{"formula": "Ti3B2C2(10-14) surface", "sg": "R-3m", "xc": "ML-r2SCAN", "surface energy per unit area [J m-2]": 2.65}